Surrogate-model predictions

cubic C (space group #227), potassium interstitial defect neighboring a nickel interstitial defect; ML-HSE06 (remark: shallow levels aren't counted); E_c − ε(+1/0) 2.11 eV
2H-WSe2 (space group P63/mmc), F on Se's site next to Mo on W's site; estimated HSE06 (remark: shallow levels aren't counted); E_c − ε(0/-1) 0.11 eV